Calculated results with some random noise added

Calculations on Sb migration by the interstitial mechanism in Al2O3 (R-3c) (corundum, charge +5) with approximate DFT-r2SCAN (remark: In r2SCAN a form with the displaced host atom further from the guest, or the host further rearranged, lies up to 0.7 eV below the lowest compact form) yield a three-dimensional migration energy of 4.26 eV.